* Eu12Nb2NiTe9Se6 (C2/m): ML-r²SCAN+rVV10 max. plasma freq. 0.59 eV
* AlGe3Te4P (Imm2): ML-r²SCAN+rVV10 max. plasma freq. 2.68 eV
* P6MnSb2 (P-62m): ML-r²SCAN+rVV10 max. plasma freq. 2.38 eV
* K3ScTiBiAs4 (Immm): ML-r²SCAN+rVV10 max. plasma freq. 2.95 eV
* Ba2ZnSi (P21/m): ML-r²SCAN max. plasma freq. 1.19 eV
* In3Ni8Sn (R3m): ML-r²SCAN max. plasma freq. 4.00 eV
* Mn6AlGe2 (P-62m): ML-r²SCAN max. plasma freq. 4.10 eV
* SrRh (R-3m): ML-r²SCAN max. plasma freq. 3.91 eV
* CuCe6S5 (C2/m): ML-r²SCAN max. plasma freq. 2.04 eV
* W4Ga5 (Pm): ML-r²SCAN max. plasma freq. 3.75 eV
* CuCoGe3 (C2/m): ML-r²SCAN max. plasma freq. 4.24 eV
* Sr12Ni5Bi (Immm): ML-r²SCAN max. plasma freq. 1.86 eV
* Cu2Ge (P4/nmm): ML-r²SCAN max. plasma freq. 8.23 eV
* In2MgIr4Zn3 (P-62m): ML-r²SCAN max. plasma freq. 5.16 eV
* LiCa5Al2Cu3Sn5 (P3m1): ML-r²SCAN max. plasma freq. 2.83 eV
* CuZnSi2As4 (I-4): ML-r²SCAN+rVV10 max. plasma freq. 3.30 eV